Estimated by a model fitted to DFT

estimated r2SCAN+rVV10 gives hexagonal Hf(0001) covered by monoclinic TiO(201) an ideal work of separation (W_sep) of 3.07 J/m².

estimated r2SCAN+rVV10 predicts that cubic ThO2(110) covered by cubic V(110) (remark: this method failed a lab check: work of separation) has an ideal work of separation (W_sep) of 1.72 J/m².

estimated r2SCAN+rVV10 gives P42/mnm SnO2(110) on Pm-3m ScF3(110) an ideal work of separation (W_sep) of 1.47 J/m².

estimated r2SCAN+rVV10 predicts that a Rh(111) coating on VB(101) (remark: this method has passed no lab check, and failed one on pairs that react) has a separation work of 4.78 J/m².